Calculated results with some random noise added

## hafnon (HfSiO₄), Si–P complex (Si(Hf)–P(Si))
approximate HSE06 hybrid DFT results
binding energy (positive if they attract) (P_Si(+1) + Si_Hf(0) → P_Si–Si_Hf(+1)): 0.43 eV